MgCdZnAs2 (P42/nmc), interstitial As by ML-r²SCAN with HSE06 band edges (remark: further charges may be stable) => charge-state transition level (0/−1) referenced to the VBM 0.50 eV